ML estimates (not first-principles results):

Calculations on Sr5Pd2Bi5 [C2/m] with ML-r²SCAN+rVV10 yield a bulk modulus of 42.0 GPa.